Learned estimates of DFT results for known or invented materials:

formula, space group, case, method, remark, result
KNa₃Te₂, No. 115, -, ML-r2SCAN+rVV10, -, hole eff. mass 1.81 m₀
"melt-quenched amorphous Nb₂O₅-Ta₂O₅-TiO₂ (20 mol% Ta₂O₅ and 18.2 mol% TiO₂, balance Nb₂O₅)", -, -, ML-r2SCAN with HSE06's shift, a learned potential made the glass; this method failed a lab check, predicted band gap energy by the Tauc method 4.18 eV
InOBr, Pca21, (120) surface, ML-r2SCAN+rVV10, -, E_vac − E_VBM 7.12 eV
Mg2Cu2Ni, Immm, -, ML-r2SCAN, -, plasma energy 6.25 eV
Ag₂ZnIn₂S₅, No. 8, Li atom occupying a Zn lattice site, ML-HSE06, further charges may be stable, (0/+1) charge transition level above the VBM 0.01 eV
Sc₂C(011̄1) on an AgIn₅Se₈(001) substrate, -, -, ML-r2SCAN+rVV10, this method failed a lab check, ideal work of separation (W_sep) 2.12 J/m2
P42/mnm CrO2(100) on P63/mmc SrCuAs(10-10), -, -, ML-r2SCAN+rVV10 with HSE06 band edges, this method failed a lab check, n-type barrier height 0.89 eV
Nb(110) on VN(110) (rock salt structure), -, -, ML-r2SCAN+rVV10, this method failed a lab check, separation work 4.39 J/m2
Li(110)/Hf-terminated SrHfO₃(101) stack, -, -, ML-r2SCAN+rVV10 with HSE06 band edges, -, n-type barrier height 1.03 eV
Ge(111) with a KDyS₂(0001) overlayer, -, -, ML-r2SCAN+rVV10 with HSE06 band edges, 4f levels left out, Ev(KDyS₂) - Ev(Ge) -0.44 eV
Ni₃Sn₄(001) on a SnSe₂(0001) substrate, -, -, ML-r2SCAN+rVV10, this method failed a lab check, ideal work of separation (W_sep) 0.89 J/m2
monolayer PdSe₂ supported on CoSi₂(110), -, -, ML-r2SCAN+rVV10 with HSE06 band edges, this method failed a lab check, n-type barrier height 1.08 eV